| compound | space group | system | functional | remark | result |
|---|---|---|---|---|---|
| tetragonal In₂AsP | P4̄m2 | Zn_As center | ML-r2SCAN+rVV10 with HSE06 band edges | further charges may be stable | (0/−) CTL above the VBM 0.53 eV |
| Mo₂N(101) contact on CdSiAs₂(110) | - | - | ML-r2SCAN+rVV10 with HSE06 band edges | this method failed a lab check | n-type SBH 0.81 eV |
| ScNbRh2Bi2 | Pmn21 | Bi vacancy | ML-r2SCAN with HSE06 band edges | further charges may be stable | (+/0) CTL above the VBM 0.36 eV |
| MoNi on amorphous Al2O3 with 4.5 O/nm² between them | - | - | ML-DFT (r2SCAN) | a learned potential made the glass; this method failed a lab check | metal gate effective work function 4.92 eV |
| IF3 | R-3c | (10-11) surface, from the bulk band edges | ML-hybrid DFT (HSE06) | - | E_vac − E_VBM 8.34 eV |
| a-(ZnO)₀.₆₃(K₂O)₀.₁₉₉(In₂O₃)₀.₁₇₁ | - | - | ML-r2SCAN+rVV10 | a learned potential made the glass | material density 5.05 g/cm3 |
| cubic SrMn₇O₁₂ | Im3̄ | Vac_Sr⁰ center, Sr-rich | ML-r2SCAN+U | - | formation energy E_f 7.41 eV |
| a-In₂₄Ge₂₈Te₁₅Se₃₃ (at.%) | - | - | ML-r2SCAN with HSE06's shift | a learned potential made the glass; this method failed a lab check | estimated optical gap E_opt from Tauc extrapolation 0.50 eV |
| AcBiSe | Amm2 | - | ML-r2SCAN+rVV10 | - | B0 58 GPa |
| TlP | P63/mmc | (10-16) surface | ML-DFT (r2SCAN) | - | vacuum work function 4.00 eV |
| monoclinic Hf₈Ta₃SnBiMo₃ (401̄) | C2/m | - | ML-DFT (r2SCAN) | - | vacuum work function 3.79 eV |
| a-Ge₅₇Sb₁₈Se₂₅ (at.%) | - | - | ML-r2SCAN with HSE06's shift | a learned potential made the glass; this method failed a lab check | estimated optical gap E_opt from Tauc extrapolation 0.37 eV |
| orthorhombic Zr₇Al₃ (105) | Immm | - | ML-DFT (r2SCAN) | - | vacuum work function 3.95 eV |
| CaTaSbO6 | P-31c | - | ML-DFT (r2SCAN) | - | enthalpy of formation -2.62 eV/atom |
| Ni(111)/Mo-terminated A15-type Mo₃Si(110) interface | - | - | ML-r2SCAN+rVV10 | this method failed a lab check | work of separation (WoS) 4.60 J m⁻² |
| PtY on amorphous Al2O3 | - | - | ML-DFT (r2SCAN) | a learned potential made the glass | work of separation with slabs frozen at the interface geometry 2.43 J m⁻² |
| hexagonal C | P6₃/mmc | dilute-limit Ge incorporation | ML-r2SCAN+rVV10 | - | solution energy E_sol (elemental solute reference) 6.00 eV |
| orthorhombic Zr₃As (301) | Pnma | - | ML-DFT (r2SCAN) | - | vacuum work function 3.56 eV |
| orthorhombic La₄USb₅ (103) | Immm | - | ML-DFT-PBEsol | - | specific surface energy 0.65 J m⁻² |
| ML SnSe/Nb₂CS₂ interface | - | - | ML-r2SCAN+rVV10 with HSE06 band edges | this method failed a lab check | n-type SBH 1.57 eV |
| Ca2PdScO6 | P21/c | (100) surface | ML-DFT (r2SCAN) | - | specific surface energy 1.21 J m⁻² |
| tetragonal Al₂Se₂S | I4₁md | - | ML-r2SCAN+rVV10 | without LO-TO splitting | highest phonon wavenumber at q = 0 (without LO–TO splitting) 500 cm⁻¹ |
| amorphous Al66Hf23Ti11 oxide | - | - | ML-r2SCAN+rVV10 | a learned potential made the glass | material density 5.09 g/cm3 |
| tetragonal TiPd₉Al₂ | P4/mmm | - | ML-DFT (r2SCAN) | - | shear modulus μ 65 GPa |